These calculated values have been blurred a little, so none is exact

formula; symmetry; case; theory; remark; result
monoclinic HfO2; -; extra O atom between lattice sites paired with one S atom in place of a host O atom at nearest-neighbour distance; approximate HSE06; S_O–O_i(0) has rearranged away from the named sites; fixed-charge binding energy for S_O(0) + O_i(0) → S_O–O_i(0) 2.27 eV
4H-SiC; P63mc; Ge on Si's site next to vanadium (V, which isn't a vacancy) on Si's site; approximate hybrid DFT (HSE06); -; pair binding energy (neutral defects, > 0 is attractive) -0.08 eV
wurtzite GaN; -; Ga vacancy and the Cd-on-Ga substitution side by side; approximate HSE06; "Cd_Ga–v_Ga(-4) may not be converged; Cd_Ga–v_Ga can rearrange into a lower defect"; location of ε(-3/-4) above the valence band edge 2.84 eV